ML-r2SCAN meta-GGA predicts that tetragonal BaPo3O8 (P4_2/m, no. 84) has an ε_elec from r2SCAN of 5.96.

ML-r2SCANh predicts that trigonal La2Be2Te5 (P-3c1, no. 165) has an optical dielectric constant of 7.40.

ML-r2SCAN meta-GGA gives tetragonal Ca3Bi2O6 (P4_2mc, no. 105) an ε_elec from r2SCAN of 4.62.

ML-HSE06 hybrid DFT gives triclinic Cu2PO4 (P-1, no. 2) an optical dielectric constant of 3.82.

ML-r2SCAN and HSE06 gives triclinic SrAgBr6 (P-1, no. 2) an optical dielectric constant of 5.54.

ML-r2SCAN and r2SCAN+rVV10 predicts that rhombohedral RbAcS2 (R-3m, no. 166) has an optical dielectric constant of 4.09.

ML-HSE06, on the structure from r2SCAN gives rhombohedral B2O3 (R-3c, no. 167) an electronic contribution to the relative permittivity at the HSE06 level of 2.55.

ML-r2SCAN meta-GGA predicts that orthorhombic NaI (Amm2, no. 38) has an ε_elec from r2SCAN of 3.07.

ML-r2SCAN meta-GGA gives tetragonal Be3HgZn12O16 (I-4m2, no. 119) an ε_elec from r2SCAN of 4.39.

ML-r2SCAN+U and HSE06 predicts that KHf6Fe4F37 (P-1) has an optical dielectric constant of 2.24.

ML-HSE06 hybrid DFT predicts that trigonal HgGeS (P3m1, no. 156) has an optical dielectric constant of 9.8.

ML-HSE06 hybrid DFT gives orthorhombic SrFeSi2O6 (Pbca, no. 61) an optical dielectric constant of 2.89.

ML-r2SCAN meta-GGA gives rhombohedral La2(TeO4)3 (R-3c, no. 167) an optical dielectric constant of 3.23.

ML-r2SCAN meta-GGA predicts that cubic Ba6ZrTa5Al3O25 (Fm-3m, no. 225) has an ε_elec from r2SCAN of 4.53.

ML-HSE06 hybrid DFT gives monoclinic C8H6ClNO (P2_1/c, no. 14) an optical dielectric constant of 3.03.

ML-HSE06 hybrid DFT gives C10H12CdO8 (C2/m) an optical dielectric constant of 2.70.

ML-HSE06 hybrid DFT gives Mg6CdZnO8 (P4/mmm) an optical dielectric constant of 3.39.

ML-HSE06 hybrid DFT predicts that monoclinic Sr3CaTiWO9 (C2, no. 5) has an optical dielectric constant of 4.07.

ML-r2SCAN meta-GGA gives trigonal BaCeTeO6 (P312, no. 149) an optical dielectric constant of 3.71.

ML-r2SCAN meta-GGA predicts that tetragonal Ta4Co5Sb5 (I-4, no. 82) has an optical dielectric constant of 17.7.

ML-HSE06 hybrid DFT gives Ba3Mn2CrSe3O18 (P-1) an optical dielectric constant of 3.44.

ML-r2SCAN meta-GGA predicts that rhombohedral Ba2SiO4 (R-3m, no. 166) has an optical dielectric constant of 3.39.

ML-r2SCAN meta-GGA predicts that C4H4CaO6 (C2/c) has an optical dielectric constant of 2.56.

ML-HSE06 hybrid DFT gives rhombohedral CsI2Cl (R3m, no. 160) an optical dielectric constant of 3.59.